Estimated by a model fitted to DFT

We ran surrogate r2SCAN+rVV10 on the YPt3 (111) [Pm-3m]/TaTe2 (20-1) [C2/m] interface and found that its work of separation is 1.3 J/m^2.

We ran surrogate r2SCAN+rVV10 on the Co2Si (100) [Pnma]/Lu2Si2O7 (110) [C2/m] interface (remark: this method failed a lab check: work of separation) and found that its work of separation is 1.7 J/m^2.

When the Au (100) [Fm-3m]/ZrMo2O8 (001) [C2/c] interface is calculated with surrogate r2SCAN+rVV10 (remark: this method failed a lab check: work of separation), the work of separation is 0.5 J/m^2.

We ran surrogate r2SCAN+rVV10 on the Al2O3 (01-12) [R-3c]/Ag2SiO3 (010) [P212121] interface and found that its work of separation is 1.3 J/m^2.

We ran surrogate r2SCAN+rVV10 on the MgCu2 (111) [Fd-3m]/MgB4 (100) [Pnma] interface (remark: this method failed a lab check: work of separation) and found that its work of separation is 2.1 J/m^2.

When the Ti3Se4 (10-10) [P63/m]/ScNi2 (100) [Fd-3m] interface is calculated with surrogate r2SCAN+rVV10, the work of separation is 2.2 J/m^2.

When the PtAl (100) [P213]/BAs (100) [F-43m] interface is calculated with surrogate r2SCAN+rVV10 (remark: this method failed a lab check: work of separation), the work of separation is 1.8 J/m^2.

When R32 Ni3Se2(01-12) on Im-3m Fe(110) is calculated with surrogate r2SCAN+rVV10, the work of separation is 2.4 J/m^2.

When the Ba2ZnSb2 (010) [Ibam]/ZrO2 (001) [P42/nmc] interface is calculated with surrogate r2SCAN+rVV10, the work of separation is 0.8 J/m^2.

When P4/mbm Mo3B2(110) on Pm-3n V3Sb(110) is calculated with surrogate r2SCAN+rVV10, the work of separation is 6.4 J/m^2.

When Pnma IrSi(011) on P4/mmm TiAlN2(001) [rock salt (100)] is calculated with surrogate r2SCAN+rVV10, the work of separation is 2.6 J/m^2.

When the PtCoO2 (01-12) [R-3m]/Y5Ge3 (10-10) [P63/mcm] interface is calculated with surrogate r2SCAN+rVV10, the work of separation is 3.5 J/m^2.

We ran surrogate r2SCAN+rVV10 on the Ta2Si (101) [I4/mcm]/C (0001) [P63/mmc] interface and found that its work of separation is 0.7 J/m^2.

When the RuAl (100) [Pm-3m]/MnPt (001) [P4/mmm] interface is calculated with surrogate r2SCAN+rVV10, the work of separation is 5.5 J/m^2.

We ran surrogate r2SCAN+rVV10 on Pm-3m MgPd(111) on Fm-3m Rb2SnCl6(111) (remark: this method failed a lab check: work of separation) and found that its work of separation is 1.3 J/m^2.

When I41/amd YSi2(001) on Ccce AuSn4(010) is calculated with surrogate r2SCAN+rVV10, the work of separation is 1.2 J/m^2.

When the CdSnAs2 (110) [I-42d]/GaSb (110) [F-43m] interface is calculated with surrogate r2SCAN+rVV10, the work of separation is 1.4 J/m^2.

We ran surrogate r2SCAN+rVV10 on the LaRh2 (110) [Fd-3m]/ThNi2 (10-10) [P6/mmm] interface and found that its work of separation is 4 J/m^2.

We ran surrogate r2SCAN+rVV10 on the interface between Sc (0001) and Y-terminated aluminium diboride-type YB2 (0001) (remark: this method has passed no lab check, and failed one on pairs that react) and found that its work of separation is 2.3 J/m^2.

We ran surrogate r2SCAN+rVV10 on the Nb3Se4 (10-10) [P63/m]/ThNi2 (0001) [P6/mmm] interface and found that its work of separation is 2.2 J/m^2.

We ran surrogate r2SCAN+rVV10 on the Bi (0001) [R-3m]/In (101) [I4/mmm] interface and found that its work of separation is 0.6 J/m^2.

When the In4Se3 (100) [Pnnm]/BaTiO3 (100) [Amm2] interface is calculated with surrogate r2SCAN+rVV10, the work of separation is 0.7 J/m^2.

When P63/mmc Ti3Al(10-10) on P21/c MoO2(010) is calculated with surrogate r2SCAN+rVV10, the work of separation is 4.5 J/m^2.

When the interface between Al3Sc (111) and FeB-type ZrSi (210) is calculated with surrogate r2SCAN+rVV10 (remark: this method has passed no lab check, and failed one on pairs that react), the work of separation is 2.5 J/m^2.